However they are worded, all statements below give machine-learned estimates of the named method's results, not calculations or measurements. Some random noise has been added.

The value we adopt for the ML-r2SCAN meta-GGA interfacial segregation energy (energy at the preferred interface site, taking the semiconductor interior as zero) of the S_i defect at the interface between LaPd3 and Si(001) (remark: an idealized interface) is about -2.4 eV.
Here the interface segregation energy (lowest-energy interface site minus semiconductor bulk site) for a substitutional B atom at the junction of TaGe2 (CrSi2 type) and Si(001) (remark: an idealized interface) is given by ML-r2SCAN meta-GGA as -0.93 eV.
The entry for the P-on-Si substitution at the IrSn2/Si(110) interface (remark: an idealized interface) records the ML-r2SCAN meta-GGA segregation energy (negative when the best interface site is more stable than a site inside the semiconductor) as -0.84 eV.
The ML-r2SCAN meta-GGA number for the bulk-to-interface transfer energy (dopant energy at the best interface site minus that in the semiconductor) of substitutional In at the boundary between Si(001) and a film of BaSi (relaxed from COD 2311051) (remark: an idealized interface) is about -2.3 eV.
ML-r2SCAN meta-GGA interface segregation energy (lowest-energy interface site minus semiconductor bulk site) for a single C interstitial at the interface of Si(110) with an overlayer of Ta3Au (remark: an idealized interface): -3.52 eV.
System: substitutional In placed at the Yb3Ge5-on-Si(111) interface (remark: an idealized interface); functional: ML-r2SCAN meta-GGA; minimum segregation energy (interface minus semiconductor interior, at the most favourable site): -1.22 eV.
[ML-r2SCAN meta-GGA] The segregation energy (negative when the best interface site is more stable than a site inside the semiconductor) for a substitutional Mg atom at the interface of Ge(001) with an overlayer of Cu (remark: an idealized interface) is about -1.53 eV.
When the EuSi2/Si(110) interface with a substitutional B atom (remark: an idealized interface) is treated with ML-r2SCAN meta-GGA, the segregation energy (negative when the best interface site is more stable than a site inside the semiconductor) is about -1.3 eV.
Within ML-r2SCAN meta-GGA, the interface segregation energy (lowest-energy interface site minus semiconductor bulk site) for the PtSn/Si(110) heterointerface hosting substitutional C on the Si site (remark: an idealized interface) comes to about -1.2 eV.
In the case of the Sn_Ge substitutional defect at the boundary between Ge(001) and a film of a-SiO2 (remark: an idealized interface; a learned potential made the glass), the segregation energy from ML-r2SCAN meta-GGA is -0.4 eV.
We report the ML-r2SCAN meta-GGA segregation energy for a single Al atom replacing Si where V3Si meets SiGe(110) (remark: an idealized interface) as -0.48 eV.
